Neural-network predictions (not simulated directly):

According to ML-r²SCAN+rVV10 with HSE06 band edges, rhombohedral KPrS<sub>2</sub>(10-14) contacted by hexagonal TaB<sub>2</sub>(0001) (remark: this method failed a lab check; 4f levels left out) has a hole barrier height of 2.76 eV.
According to ML-r²SCAN+rVV10 with HSE06 band edges, Pm-3m RuAl(110) on P63mc GaN(10-10) (remark: this method failed a lab check) has a hole barrier height of 1.91 eV.
At the ML-r²SCAN+rVV10 with HSE06 band edges level, cubic ScPtSb(110) contacted by hexagonal Ru(0001) (remark: this method failed a lab check) shows a hole barrier height of -0.01 eV.
At the ML-r²SCAN+rVV10 with HSE06 band edges level, orthorhombic SrHfO<sub>3</sub>(001) contacted by D88 Ti<sub>5</sub>Si<sub>3</sub>(10-11) (remark: this method failed a lab check) shows a hole barrier height of 4.62 eV.